Properties predicted by machine learning:

Cs₄Na₃Zn₃AsS₉ in C2/c was studied in ML-r2SCAN+rVV10, where its heat of formation equals -1.08 eV/atom.